However they are worded, all statements below give machine-learned estimates of the named method's results, not calculations or measurements. Some random noise has been added.

For a defect pair in In0.5Ga0.5As, with In and Ga in alternate (001) planes (the real alloy is mostly random) with a single Sc interstitial next to Cd occupying one Ga site, ML-estimated HSE06 gives the binding energy (cost of moving the two defects far apart, all species neutral) as about 1.34 eV.
The ML-estimated r2SCAN value of the segregation energy (negative when the best interface site is more stable than a site inside the semiconductor) for a single B atom replacing Si placed at the CoSi (FeSi type)-on-SiGe(001) interface (remark: an idealized interface) is about -0.6 eV.
Within the ML-estimated HSE06 approximation, the total binding energy (fully separated minus clustered, neutral charge states throughout) for the dopant-decorated vacancy SbAsV in Ge (Fd-3m) takes the value about 3.3 eV.
For an interstitial N atom at the interface of Cr3Si on Si(110) (remark: an idealized interface), ML-estimated r2SCAN gives the bulk-to-interface segregation energy as -1.88 eV.
Property: binding energy (energy released when two neutral defects form a neutral pair); system: a single F atom replacing Si directly beside Se on the Si sublattice in silicon; ML-estimated HSE06 value: about 2.4 eV.
For Co(0001) deposited over 14.3 atoms of H per square nanometre on lithiophosphate-type Li3PO4(110) (remark: this method failed a lab check: a work of adhesion's change between two substrates), ML-estimated r2SCAN+rVV10 gives the interfacial work of separation as about 0.5 J/m².
When a single Sb atom replacing Si at the plane of contact between amorphous Al0.9Mg0.1O1.45 and SiGe(001) (remark: an idealized interface; a learned potential made the glass) is treated with ML-estimated r2SCAN, the interfacial dopant segregation energy is -0.6 eV.
We consider interstitial Mo placed at the amorphous Sc0.9Hf0.1O1.55-on-Si(001) interface (remark: an idealized interface; a learned potential made the glass), for which the ML-estimated r2SCAN segregation energy per atom (most stable interface position minus a position inside the semiconductor) is 0.2 eV.
For Sr(111) bonded to Ta2C(01-11) (anti-CdI2 structure) with H at a dose of 1.0e15 cm^-2 in between (remark: not checked against measurements), the work of separation expected from ML-estimated r2SCAN is 1.29 J/m².
ML-estimated r2SCAN+rVV10 relaxed adhesion energy (work per area to split the interface, minimized over which surface keeps the impurity) for Pt3Sn(111) deposited over 10.1 Cr atoms per square nanometre on Pd-ended PdCoO2(0001) (delafossite structure) (remark: this method has passed no lab check, and failed one on pairs that react): 4.12 J/m².
